Estimated by a model fitted to DFT

We ran estimated HSE06 on In on Ge's site next to S on O's site in rutile GeO2 [P42/mnm] (remark: shallow levels aren't counted) and found that its transition level above valence band (+3/+1) is 1.04 eV. We ran ML-predicted HSE06 on a substitutional potassium impurity at the carbon site paired with a substitutional antimony impurity at the carbon site in 3C-silicon carbide and found that its binding energy (positive if they attract) (K_C(0) + Sb_C(+1) → K_C–Sb_C(+1)) is 0.72 eV. When a substitutional carbon impurity at the indium site paired with a substitutional zinc impurity at the indium site in cubic indium oxide is calculated with ML-estimated HSE06, the binding energy (positive if they attract) (Fermi level at the host's own trapped hole's level) is 0.57 eV. We ran ML-HSE06 on interstitial lithium paired with interstitial sodium in monoclinic hafnium oxide (remark: shallow levels aren't counted) and found that its transition level above valence band (+2/0) is 5.06 eV. We ran surrogate HSE06 on a substitutional silicon impurity at the oxygen site paired with a vacancy on the oxygen sublattice in m-zirconia and found that its binding energy (positive if they attract) (Fermi level at the host's own trapped hole's level) is -1.59 eV. When Ag on Al's site next to a vacancy of N in wurtzite AlN [P63mc] is calculated with surrogate HSE06, the binding energy (positive if they attract) (Ag_Al(-1) + v_N(+1) → Ag_Al–v_N(0)) is 2.81 eV. When Brᵢ migration in α-quartz silica (+1 charge state) is calculated with estimated HSE06, the migration barrier is 0.53 eV.